Machine-learning estimates, not calculations

One Ag atom in place of a host Mo atom immediately neighbouring an extra K atom between lattice sites in 2H-MoS2 (space group P63/mmc) was studied in ML-predicted HSE06, where its binding energy when E_F lies at the conduction band's bottom equals 1.37 eV.
Within ML-HSE06, F at a N site paired with a Li interstitial in h-BN (space group P63/mmc) (remark: shallow levels aren't counted) is found to have a +3/+2 level, VBM-referenced of 1.27 eV.
Within ML-HSE06, O on Ge's site next to Sn on Ge's site in zinc-blende SiGe (space group F-43m) (an ordered alloy) (remark: shallow levels aren't counted) is found to have a transition level above valence band (+2/+1) of 0.24 eV.
Hafnium substituting for aluminum paired with an extra, interstitial nitrogen atom in α-Al2O3 was studied in surrogate HSE06, where its binding energy (positive if they attract) (Hf_Al(+1) + N_i(0) → Hf_Al–N_i(+1)) equals 0.54 eV.
The 0 state of C atom at an interstitial site in La2O3 (hexagonal) was studied in surrogate r2SCAN, where its migration enthalpy equals 1.54 eV.
Sn at a site normally held by Si as a nearest neighbour of S on the C sublattice in 4H-SiC was studied in surrogate HSE06 (remark: shallow levels aren't counted), where its transition level above valence band (+1/0) equals 2.59 eV.
The Pd interstitial in the +2 charge state in ZrSiO4 (space group I41/amd) (zircon-type) was studied in surrogate r2SCAN, where its hopping barrier for long-range diffusion equals 0.82 eV.
The Al_Sc-C_i complex in cubic Sc2O3 was studied in ML-estimated HSE06, where its equilibrium binding energy at mid-gap equals 1.23 eV.
Within surrogate HSE06, one O atom in an interstitial position next to substitutional B on the Ti site in anatase TiO2 is found to have a binding energy (positive if they attract) (B_Ti(-1) + O_i(+1) → B_Ti–O_i(0)) of 1.08 eV.
Within ML-HSE06, Y on the Zr sublattice in the first coordination shell of Be substituting for Zr in Hf0.5Zr0.5O2 in hafnia's polar orthorhombic form, with Hf and Zr in alternate (001) planes is found to have a binding energy with the Fermi level at mid-gap of -0.05 eV.
Within estimated HSE06, the Li interstitial paired with Ti on the In sublattice at nearest-neighbour distance in InGaZnO4 (space group P2/m) (an ordered alloy) is found to have a binding energy of the pair in charge state +2 of -0.25 eV.
Within estimated HSE06, the 1NN complex of Cl substituting for N with Si on the N sublattice in wurtzite GaN (remark: shallow levels aren't counted) is found to have a +2/+1 charge-state transition energy above the VBM of 0.71 eV.
Within surrogate HSE06, the 1NN complex of substitutional S on the O site with a single As atom replacing O in monoclinic Ga2O3 (remark: shallow levels aren't counted) is found to have a depth of the +3/+1 level below the CBM of 2.54 eV.
Within ML-predicted r2SCAN, the 0 state of the Ti interstitial in ZnS (space group F-43m) (zinc-blende) is found to have a migration barrier of 1.08 eV.
Within ML-estimated r2SCAN, Lu migration by the interstitial mechanism in MgO (space group Fm-3m) (rock-salt, charge +3) is found to have a migration barrier of 3.52 eV.
Within ML-predicted HSE06, the Ag_B-V_B complex in c-BAs is found to have a binding energy (attraction positive) for Ag_B(0) + v_B(0) → Ag_B–v_B(0) of 1.65 eV.
A V_N vacancy paired with a K_i interstitial in β-Si3N4 (space group P63/m) was studied in ML-estimated HSE06 (remark: shallow levels aren't counted), where its ε(0/-1) referenced to the valence band edge equals 3.99 eV.
K on Si's site next to a vacancy of O in α-quartz SiO2 (space group P3221) was studied in estimated HSE06 (remark: shallow levels aren't counted), where its -1/-2 level, VBM-referenced equals 5.06 eV.
A nearest-neighbor pair of a Sc atom occupying a Hf site and Be substituting for Hf in polar orthorhombic HfO2 was studied in ML-estimated HSE06, where its binding energy at E_F = the conduction band's bottom equals -0.18 eV.
The 1NN complex of one K atom in place of a host Zn atom with the N-on-Se substitution in zinc-blende ZnSe was studied in ML-predicted HSE06 (remark: shallow levels aren't counted), where its transition level above valence band (0/-1) equals 0.56 eV.
The Al-on-W substitution next to Nb on the W sublattice in bulk 2H-WS2 was studied in ML-predicted HSE06 (remark: shallow levels aren't counted), where its thermodynamic -3/-4 level above the valence band equals 1.51 eV.
The Be-on-Ga substitution immediately neighbouring Ba on the Ga sublattice in zinc-blende GaAs was studied in estimated HSE06, where its binding energy of the pair in charge state +1 equals 0.71 eV.
C on the O sublattice as a nearest neighbour of the W_Ge substitutional defect in α-quartz GeO2 (space group P3121) was studied in ML-HSE06 (remark: shallow levels aren't counted), where its +1/0 level relative to the VBM equals 3.29 eV.
Within estimated HSE06, Ta on the W sublattice directly beside C at a site normally held by Se in 2H-WSe2 (space group P63/mmc) (remark: shallow levels aren't counted) is found to have a E(-1/-2) − E_VBM of 1.09 eV.
Within estimated HSE06, an Ag_Si substitution next to a selenium atom occupying a silicon site in diamond cubic Si (remark: shallow levels aren't counted) is found to have a E(0/-1) − E_VBM of 0.96 eV.
Within estimated HSE06, Ga on Zr's site next to interstitial N in monoclinic ZrO2 is found to have a defect-pair binding energy for Ga_Zr(-1) + N_i(+1) → Ga_Zr–N_i(0) of 1.08 eV.
Within ML-HSE06, substitutional Cl on the O site next to substitutional Be on the In site in bixbyite In2O3 (space group Ia-3) is found to have a complex binding energy with E_F at the conduction band's bottom of 1.37 eV.
K(Al) diffusing via V(Al) in Al (space group Fm-3m) (fcc) was studied in estimated r2SCAN, where its diffusion barrier equals 1.5 eV.
Within surrogate r2SCAN, migration of interstitial carbon in AlN (space group P63mc) (wurtzite, charge 0) is found to have a migration barrier of 1.83 eV.
A complex of substitutional Be on the Ga sublattice and Li on the Ga site in zinc-blende GaP (space group F-43m) was studied in ML-predicted HSE06 (remark: shallow levels aren't counted), where its ε(0/-1) referenced to the valence band edge equals 0.14 eV.
Within surrogate r2SCAN, P migration by the vacancy mechanism in NiSi (space group Pnma) (orthorhombic, on Ni's site, paired with a vacancy of Ni) is found to have a diffusion barrier of 2.1 eV.
Within estimated HSE06, a hafnium atom occupying an indium site paired with interstitial copper in zinc-blende InP (space group F-43m) is found to have a binding energy (positive if they attract) (Hf_In(+1) + Cu_i(+1) → Hf_In–Cu_i(+2)) of -0.25 eV.